Estimates from a network trained on simulations for known or invented materials.

Calculations on monoclinic IrNb2S6 [C2/m] with ML-r2SCAN+rVV10 yield a largest spin magnetic moment in an atom-centered sphere of 0.30 μ_B.
Calculations on Eu2VIrO6 [P-1] with ML-r2SCAN meta-GGA yield a largest spin magnetic moment in an atom-centered sphere of 6.53 μ_B.
Calculations on Ca3MgCo4Si4 [P63cm] with ML-r2SCAN meta-GGA yield a largest spin magnetic moment in an atom-centered sphere of 0.86 μ_B.
Calculations on tetragonal CoLaP2 [P4/nmm] with ML-r2SCAN meta-GGA yield a largest spin magnetic moment in an atom-centered sphere of 0.64 μ_B.
With ML-r2SCAN meta-GGA, we obtain for tetragonal As2Ir7V [I4/mmm] a largest spin magnetic moment in an atom-centered sphere of 0.82 μ_B.
Calculations on monoclinic GdNa2Te4Y [Pm] with ML-r2SCAN meta-GGA yield a largest spin magnetic moment in an atom-centered sphere of 7.06 μ_B.
With ML-r2SCAN+U, we obtain for monoclinic ordered Ba2PbW0.5Mo0.5O6 [P2_1/m] a largest spin magnetic moment in an atom-centered sphere of 0.75 μ_B.
With ML-r2SCAN meta-GGA, we obtain for monoclinic Au2PdV3 [C2/m] a largest spin magnetic moment in an atom-centered sphere of 1.71 μ_B.
Calculations on orthorhombic C3Ga6Mn2 [Pnma] with ML-r2SCAN meta-GGA yield a largest spin magnetic moment in an atom-centered sphere of 2.58 μ_B.
With ML-r2SCAN meta-GGA, we obtain for tetragonal AlMg5Ni4 [P4/mmm] a largest spin magnetic moment in an atom-centered sphere of 0.47 μ_B.
With ML-r2SCAN meta-GGA, we obtain for orthorhombic Mn4NdP2 [Cmmm] (remark: 4f moments left out) a largest spin magnetic moment in an atom-centered sphere of 3.45 μ_B.
With ML-r2SCAN meta-GGA, we obtain for tetragonal Cr7Pt12S14Te2Ti [P4/mmm] a largest spin magnetic moment in an atom-centered sphere of 2.90 μ_B.
With ML-r2SCAN meta-GGA, we obtain for cubic GaMgNi9S8 [F-43m] a largest spin magnetic moment in an atom-centered sphere of 0.62 μ_B.
Calculations on orthorhombic Gd3Rh2 [Ama2] with ML-r2SCAN meta-GGA yield a largest spin magnetic moment in an atom-centered sphere of 7.12 μ_B.
With ML-r2SCAN meta-GGA, we obtain for hexagonal Ir2Pt [P-62m] a largest spin magnetic moment in an atom-centered sphere of 0.26 μ_B.
Calculations on cubic AuCo3Se8Y3 [Pa-3] with ML-r2SCAN+rVV10 yield a largest spin magnetic moment in an atom-centered sphere of 1.94 μ_B.
With ML-r2SCAN meta-GGA, we obtain for hexagonal Ni12P7 [P-6] a largest spin magnetic moment in an atom-centered sphere of 0.32 μ_B.
With ML-r2SCAN meta-GGA, we obtain for orthorhombic In2Mn6Si [Immm] a largest spin magnetic moment in an atom-centered sphere of 3.77 μ_B.
Calculations on orthorhombic Cr2MnO8Pt [Cmmm] with ML-r2SCAN+U yield a largest spin magnetic moment in an atom-centered sphere of 2.37 μ_B.
With ML-r2SCAN+U, we obtain for tetragonal F6GdLiNi [P4_2nm] a largest spin magnetic moment in an atom-centered sphere of 6.80 μ_B.
With ML-r2SCAN meta-GGA, we obtain for monoclinic AgCaCu2F17Mg3 [P2_1/c] a largest spin magnetic moment in an atom-centered sphere of 0.86 μ_B.
Calculations on tetragonal CaCoGe [P4/nmm] with ML-r2SCAN+rVV10 yield a largest spin magnetic moment in an atom-centered sphere of 1.01 μ_B.
Calculations on hexagonal Cr3Cu4Ga2Ni6 [P6_3/mmc] with ML-r2SCAN meta-GGA yield a largest spin magnetic moment in an atom-centered sphere of 2.88 μ_B.
With ML-r2SCAN+rVV10, we obtain for trigonal Mn2Sb2Sr [P-3m1] a largest spin magnetic moment in an atom-centered sphere of 4.25 μ_B.